Machine-learning estimates, not calculations

ordered ferroelectric HfZrO4 (Pc), interstitial Cd (Cd_i) diffusion, q = 0
functional: surrogate HSE
migration barrier: 1.39 eV